{"formula": "tetragonal CuMn2BS4", "sg": "#82", "xc": "ML-r2SCAN+rVV10", "predicted min. direct gap [eV]": 1.5}
{"formula": "rhombohedral ordered In0.5Ga0.5P", "sg": "#160", "case": "Cr_Ga center", "xc": "ML-r2SCAN with HSE06 band edges", "remark": "further charges may be stable", "donor ionization energy (+1/0) [eV]": 1.4}